> what's the room-temperature ML-estimated band gap E_g of Al₀.₉₈Cd₀.₀₁As₀.₉₉Te₀.₀₂?
2.12 eV
Bi0.95Sb0.05Br is characterized by a room-temperature ML-estimated bandgap of 0.78 eV.